A fitted model's guesses for materials that may not exist.

When the (102) surface of Zr4SnSb7 (Pm) is calculated with ML-r2SCAN, the surface energy γ is 0.86 J/m².
We ran ML-PBEsol on the (311) surface of ZnV63N64 (#225) and found that its work function Φ is 4.10 eV.